A fitted model's guesses for real and hypothetical materials

According to ML-r2SCAN, monoclinic Ac3Ru2O10 [C2/m, No. 12] has an elastic constant (C33) of 192 GPa.
According to ML-r2SCAN, triclinic InMg5 [P-1, No. 2] has an elastic constant (C33) of 74 GPa.
At the ML-r2SCAN level, orthorhombic CaSrNi4In2 [Pmm2, No. 25] shows an elastic constant (C33) of 91 GPa.
At the ML-r2SCAN level, tetragonal AlNbGe2Sb2 [P4mm, No. 99] shows an elastic constant (C33) of 222 GPa.
At the ML-r2SCAN level, hexagonal CaPd6Al4 [P-6m2, No. 187] shows an elastic constant (C33) of 192 GPa.
At the ML-r2SCAN level, tetragonal Mg4PtAu [P4/mmm, No. 123] shows an elastic constant (C33) of 93 GPa.
At the ML-r2SCAN level, monoclinic Zn5O5N [C2/m, No. 12] shows an elastic constant (C33) of 235 GPa.
According to ML-r2SCAN, Tc12Pt3Al [Pmmm] has an elastic constant (C33) of 489 GPa.
According to ML-r2SCAN, Au4Sn3Sb [I4/mmm] has an elastic constant (C33) of 154 GPa.
According to ML-r2SCAN, tetragonal YNiSnBi3Sb11 [P4/mbm, No. 127] has an elastic constant (C33) of 102 GPa.
According to ML-r2SCAN+rVV10, monoclinic Bi4SnSe7 [C2/m, No. 12] has an elastic constant (C33) of 45 GPa.
At the ML-r2SCAN level, hexagonal SrSnGe [P6_3/mmc, No. 194] shows an elastic constant (C33) of 58 GPa.
According to ML-r2SCAN, orthorhombic Sr4Al11Ge [Pmmm, No. 47] has an elastic constant (C33) of 95 GPa.
According to ML-r2SCAN, orthorhombic Hf6Si5 [Ibam, No. 72] has an elastic constant (C33) of 282 GPa.
At the ML-r2SCAN+rVV10 level, triclinic C18H10I2N2O2 [P-1, No. 2] shows an elastic constant (C33) of 29 GPa.
According to ML-r2SCAN, Y3Co4Si4N3 [I4/mmm] has an elastic constant (C33) of 351 GPa.
At the ML-r2SCAN level, monoclinic La2ZnSi2HgO9 [C2/c, No. 15] shows an elastic constant (C33) of 187 GPa.
According to ML-r2SCAN+rVV10, orthorhombic KHo2Ag3Se5 [Cmcm, No. 63] has an elastic constant (C33) of 86 GPa.
According to ML-r2SCAN+U, monoclinic TiAlSb2O4 [C2/m, No. 12] has an elastic constant (C33) of 324 GPa.
At the ML-r2SCAN level, Ca2Y2Cu4Ag3Pd [P-3m1] shows an elastic constant (C33) of 93 GPa.
At the ML-r2SCAN level, orthorhombic Nb2Ru2PtB5 [Imm2, No. 44] shows an elastic constant (C33) of 488 GPa.
According to ML-r2SCAN+rVV10, triclinic Pd8H8EuNO9 [P-1, No. 2] has an elastic constant (C33) of 120 GPa.
According to ML-r2SCAN, monoclinic K2Sc2SnSe6 [C2/m, No. 12] has an elastic constant (C33) of 48 GPa.
At the ML-r2SCAN level, Ca2Rh2SnBi [Pmc21] shows an elastic constant (C33) of 112 GPa.
At the ML-r2SCAN level, tetragonal ZnTi4Pt5 [P4/mmm, No. 123] shows an elastic constant (C33) of 319 GPa.
According to ML-r2SCAN, tetragonal Sr2Ga2Au [P4/mbm, No. 127] has an elastic constant (C33) of 73 GPa.
According to ML-r2SCAN, Sc10Cu3Sb3 [P-62m] has an elastic constant (C33) of 131 GPa.
According to ML-r2SCAN, orthorhombic NbFe6Ti [Cmmm, No. 65] has an elastic constant (C33) of 259 GPa.
At the ML-r2SCAN level, Ti2PtGa [I4/mmm] shows an elastic constant (C33) of 250 GPa.
At the ML-r2SCAN level, orthorhombic S5ZrZn6 [Cmmm, No. 65] shows an elastic constant (C33) of 109 GPa.
According to ML-r2SCAN, rhombohedral U4NiRu2Cd [R-3m, No. 166] has an elastic constant (C33) of 169 GPa.
According to ML-r2SCAN, tetragonal Y3Rh2IrZn3 [P4mm, No. 99] has an elastic constant (C33) of 136 GPa.